compound, symmetry, system, method, remark, result
SrPbF4, P4/mmm, (101) surface, ML-DFT-r2SCAN, -, ionization potential 6.82 eV
Sc3V6C8, R-3, (01-12) surface, ML-DFT-r2SCAN, -, WF 3.84 eV
PtS, P42/m, "neutral vacant S site, S-rich", ML-DFT-r2SCAN, -, defect formation energy 3.86 eV
TlNO3, P2, -, ML-DFT-r2SCAN, -, predicted E_g 3.21 eV
Ca3NI3, P31, -, ML-DFT-r2SCAN, -, predicted E_g 3.18 eV
Ir3SiO(010), Cmcm, -, ML-DFT-r2SCAN, -, WF 5.72 eV
RbAsSeO6, P-31c, -, ML-DFT-r2SCAN, -, hole effective mass 11.1 m0
Hf3Rh5/β-Ga2O3(-201) Schottky junction, -, -, ML-r2SCAN with HSE06 band edges, this method failed a lab check, n-type Schottky barrier -0.07 eV
RbPbH, P21/m, at 300 K, ML-r2SCAN+rVV10, -, phonon thermal conductivity of the isotopically pure crystal 1.33 W m⁻¹ K⁻¹
Be12SiB6, P1, -, ML-DFT-r2SCAN, -, formation energy from the elements 0.01 eV/atom
film of Li(110) on BaO(001) (rock salt structure), -, -, ML-r2SCAN+rVV10, this method failed a lab check, separation work 0.70 J/m2
ML MoS2 contacted by PdTe2, -, -, ML-r2SCAN+rVV10 with HSE06 band edges, this method failed a lab check, n-type Schottky barrier 0.65 eV
Nb3ScBa4O12, Im-3m, -, ML-DFT-r2SCAN, -, shear modulus 98 GPa
P-421m AgYTe2(100) on Pnnm OsSb2(010), -, -, ML-r2SCAN+rVV10 with HSE06 band edges, -, valence band step from OsSb2 to AgYTe2 0.29 eV
SnMgLiNa, F-43m, -, ML-DFT-r2SCAN, -, hole effective mass 0.242 m0
amorphous Ge26Sb6Te58Se10, -, -, ML-r2SCAN with HSE06's shift, a learned potential made the glass; this method failed a lab check, predicted optical band gap (Tauc) 0.63 eV